Estimates from a network trained on simulations for materials that may not exist (not simulated directly):

Calculations on amorphous Ge22Sn5Se73 with ML-r2SCAN+rVV10 (remark: a learned potential made the glass) yield a mass density (ρ) of 4.26 g/cm^3.